Estimated by a model fitted to DFT

Task: estimate the ML-r2SCAN+rVV10 result for orthorhombic BaPd (111) deposited on cubic LaPd3 (100).
Answer: work of interfacial separation 2.33 J m⁻²

Task: estimate the ML-r2SCAN+rVV10 result for LaB6 (111) (calcium hexaboride type) covered by Al (001) (remark: this method has passed no lab check, and failed one on pairs that react).
Answer: work of separation (WoS) 1.43 J m⁻²

Task: estimate the ML-r2SCAN+rVV10 result for orthorhombic SrNbO3 (101) deposited on monoclinic NdS2 (100) (remark: this method failed a lab check: work of separation).
Answer: work of interfacial separation 1.96 J m⁻²

Q: What does ML-r2SCAN+rVV10 give for Pm-3m ZrRh3(100) on Pnma Bi2S3(100) (remark: this method failed a lab check: work of separation)?
A: The work of interfacial separation is 2.48 J m⁻².